To the reader: each result here is what a machine-learned model estimates the named functional would give, not a calculation or measurement. Some random noise has been added.

Based on ML-estimated HSE06, the neutral-pair binding energy for substitutional Co on the Ge site with a vacancy as its nearest neighbour in germanium is estimated at about 1.31 eV.
The ML-estimated HSE06 value of the association energy (energy released on pairing, with all species neutral) for a single Pt interstitial with one Sb atom in place of a host O atom as its nearest neighbour in Al2O3 (R-3c) is 6.2 eV.
The segregation energy (dopant energy at the best interface site minus that inside the semiconductor) that ML-estimated r2SCAN assigns to interstitial Cl placed at the LaGe (relaxed from COD 7222537)-on-Si(001) interface (remark: an idealized interface) is about -5.4 eV.
For an interface between YGa6 (relaxed from COD 1523759) and Si(001) containing the Be_Si substitutional defect (remark: an idealized interface), ML-estimated r2SCAN gives the dopant segregation energy (best interface site relative to the semiconductor interior, negative if the interface is preferred) as -1.92 eV.
The ML-estimated HSE06 result for the defect-pair binding energy of one Al atom adsorbed on the sheet as a nearest neighbour of substitutional Sb on the Se site in monolayer WSe2 (remark: all defects neutral) is about 1.6 eV.
Evaluating the interfacial segregation energy (energy at the preferred interface site, taking the semiconductor interior as zero) for the V3Ge (relaxed from COD 1538974)/Si(111) interface with S at a site normally held by Si (remark: an idealized interface) with ML-estimated r2SCAN gives -2.7 eV.
In ML-estimated r2SCAN, the relaxed separation energy per unit area associated with Co(0001) in contact with Ti-ended Ti5Si3(0001) (Mn5Si3 structure) across an interface containing S at a coverage of 0.44 ML (remark: not checked against measurements) is 2.4 J/m2.
Within ML-estimated r2SCAN, the interfacial dopant segregation energy for the vanadium interstitial at the Si(110) face beneath a layer of ZrSi2 (C49) (remark: an idealized interface) comes to -2.21 eV.
For the Mo(110)/VB(101) (CrB structure) boundary decorated with 2.2e14 Cr atoms per square centimetre (remark: this method has passed no lab check, and failed one on pairs that react), we find the ML-estimated r2SCAN+rVV10 work of separation (relaxed separated slabs minus the joined interface, per unit area, with the impurity on its preferred side) to be 4.88 J/m2.
The ML-estimated HSE06 data give the neutral complex binding energy for the nearest-neighbour pair of O substituting for Si and a substitutional Sr atom in silicon as 3.7 eV.
The ML-estimated HSE06 prediction for the association energy (energy released on pairing, with all species neutral) of a pair of adjacent defects in Si (Fd-3m) comprising substitutional Cu and the Ta interstitial is 2.3 eV.
Our ML-estimated r2SCAN estimate of the best-site segregation energy for substitutional S on the Si site at the interface of LaSn3 (relaxed from COD 5910073) on SiGe(110) (remark: an idealized interface) is about -2.9 eV.
In the ML-estimated HSE06 description of the Mo_i defect paired with Cl on the S sublattice at nearest-neighbour distance in bulk 2H-MoS2, the pair dissociation energy (energy needed to split the neutral pair into isolated neutral defects) is 0.5 eV.
Our ML-estimated HSE06 estimate of the neutral complex binding energy for an extra C atom between lattice sites adjacent to Ca substituting for Ge in SiGe, ordered as zinc blende (the real alloy is random) is 2.0 eV.
This section concerns Lu3Si5 on Ge(110) with an interstitial Fe atom at the interface (remark: an idealized interface), whose dopant segregation energy (best interface site relative to the semiconductor interior, negative if the interface is preferred) in ML-estimated r2SCAN is -3.5 eV.
The ML-estimated r2SCAN+rVV10 prediction for the relaxed interfacial work of separation of the Sn(100)/fluorite-type CoSi2(110) junction incorporating F at a coverage of 1 ML (remark: this method has passed no lab check, and failed one on pairs that react) is 0.4 J/m2.
